Machine-learning estimates, not calculations

Hf(0001) coating on LaInO3(010) by estimated r²SCAN+rVV10 (remark: this method failed a lab check: a work of adhesion's change between two substrates) → reversible work per unit area to separate the interface into two free surfaces 4.41 J/m2
Fd-3m YNi2(111)/Fm-3m PbSe(111) by estimated r²SCAN+rVV10 (remark: this method failed a lab check: work of separation) → work per unit area to separate the interface into two free surfaces 2.69 J/m2
C2/m NbAs2(20-1)/P6_3/mmc PtSb(10-10) by estimated r²SCAN+rVV10 → work per unit area to separate the interface into two free surfaces 1.23 J/m2
Pnma ScAlO3(110) on P-3c1 Mg4Nb2O9(0001) by estimated r²SCAN+rVV10 → work per unit area to separate the interface into two free surfaces 1.75 J/m2
Pnma LaGaO3(001)/P-4m2 AlInP2(112) [zincblende (110)] by estimated r²SCAN+rVV10 → work per unit area to separate the interface into two free surfaces 1.8 J/m2
Fd-3m PrPt2(110)/I4/m CsAgO(110) by estimated r²SCAN+rVV10 (remark: this method failed a lab check: work of separation) → work per unit area to separate the interface into two free surfaces 1.23 J/m2
Pm-3m Sr3SnO(100)/Im-3m Mo(110) by estimated r²SCAN+rVV10 → work per unit area to separate the interface into two free surfaces 2.11 J/m2
R-3m PtCoO2(01-12)/Pm-3m PaIr3(110) by estimated r²SCAN+rVV10 → work per unit area to separate the interface into two free surfaces 2.92 J/m2
I4/mmm BaO2(001)/P-4m2 Si3Ge(110) [diamond structure (100)] by estimated r²SCAN+rVV10 → work per unit area to separate the interface into two free surfaces 2.28 J/m2
Fm-3m InTe(111)/Pm-3m ScPt3(110) by estimated r²SCAN+rVV10 → work per unit area to separate the interface into two free surfaces 2.66 J/m2
Pm-3n Nb3Sn(111) on Pm-3m HoMg(100) by estimated r²SCAN+rVV10 → work per unit area to separate the interface into two free surfaces 2.91 J/m2
Pnnm In4Te3(010)/Fm-3m KCl(100) by estimated r²SCAN+rVV10 → work per unit area to separate the interface into two free surfaces 0.16 J/m2
I4/mmm NbGa3(101)/P6/mmm La10Si8O3(10-10) by estimated r²SCAN+rVV10 → work per unit area to separate the interface into two free surfaces 2.44 J/m2
Pm-3m TaIr3(100)/P2_1/m Nb2Se3(10-1) by estimated r²SCAN+rVV10 → work per unit area to separate the interface into two free surfaces 2.13 J/m2
Pm-3m LuMg(100)/P4/mmm Ba2Nb5O9(001) by estimated r²SCAN+rVV10 → work per unit area to separate the interface into two free surfaces 2.44 J/m2
Pb(001) on BaO(110) (rock salt structure) by estimated r²SCAN+rVV10 (remark: this method failed a lab check: a work of adhesion's change between two substrates) → reversible work per unit area to separate the interface into two free surfaces 0.76 J/m2